Estimated by a model fitted to DFT

ML-r²SCAN+rVV10 run on P6/mmm BaAg5(11-21) on I4/mcm Mo5Si3(101) finished: work of separation (WoS) = 2.5 J/m^2
ML-r²SCAN+rVV10 run on tetragonal YB4(001) deposited on α-GaGeTe(0001) (remark: this method failed a lab check: work of separation) finished: work of separation (WoS) = 1.1 J/m^2